Surrogate-model predictions

Task: estimate the ML-estimated DFT-HSE06 result for a nearest-neighbor Cu(i)–Cu(i) pair in monoclinic HfO2 (remark: shallow levels aren't counted).
Answer: transition level above valence band (0/-2) 5.13 eV

Task: estimate the surrogate DFT-HSE06 result for a nearest-neighbor C(Zn)–N(S) pair in zincblende ZnS (remark: shallow levels aren't counted).
Answer: transition level above valence band (+1/-1) 2.17 eV

Task: estimate the ML-predicted DFT-HSE06 result for a nearest-neighbor Ta(Zn)–Zr(Zn) pair in zincblende ZnTe (remark: shallow levels aren't counted).
Answer: transition level above valence band (+1/0) 1.63 eV

Q: What does ML-DFT-HSE06 give for a nearest-neighbor B(C)–Be(i) pair in 4H-SiC (remark: shallow levels aren't counted)?
A: The transition level above valence band (+1/-1) is 2.81 eV.

Task: estimate the ML-predicted DFT-HSE06 result for a nearest-neighbor Sc(Al)–K(i) pair in sapphire (Al2O3) (remark: shallow levels aren't counted).
Answer: transition level above valence band (+1/-1) 7.08 eV

Q: What does ML-DFT-HSE06 give for a nearest-neighbor Br(O)–Cd(Be) pair in wurtzite BeO [No. 186] (remark: shallow levels aren't counted)?
A: The transition level above valence band (-1/-3) is 9.09 eV.

Q: What does ML-estimated DFT-HSE06 give for a nearest-neighbor Be(Hf)–Ta(Hf) pair in monoclinic ordered Hf0.5Zr0.5O2 [No. 7] (ordered alloy) (remark: shallow levels aren't counted)?
A: The transition level above valence band (-2/-3) is 5.29 eV.

Task: estimate the ML-estimated DFT-HSE06 result for a nearest-neighbor As(O)–V(Si) pair in α-quartz SiO2 [No. 154] (remark: shallow levels aren't counted).
Answer: transition level above valence band (-1/-3) 6 eV

Q: What does estimated DFT-HSE06 give for a nearest-neighbor C(Si)–W(Ge) pair in zincblende Si0.5Ge0.5 [No. 216] (ordered alloy) (remark: shallow levels aren't counted)?
A: The transition level above valence band (+2/+1) is 0.1 eV.

Task: estimate the surrogate DFT-HSE06 result for a nearest-neighbor P(O)–V(O) pair in rhombohedral AlLaO3 [No. 167] (remark: shallow levels aren't counted).
Answer: transition level above valence band (+7/+5) 1.05 eV

Q: What does ML-estimated DFT-HSE06 give for a substitutional As impurity at the Ge site paired with an interstitial vanadium atom in rutile GeO2 (remark: shallow levels aren't counted)?
A: The transition level above valence band (+2/+1) is 2.7 eV.

Q: What does ML-predicted DFT-HSE06 give for a nearest-neighbor H(i)–Ni(i) pair in c-BN (remark: shallow levels aren't counted)?
A: The transition level above valence band (0/-1) is 4.28 eV.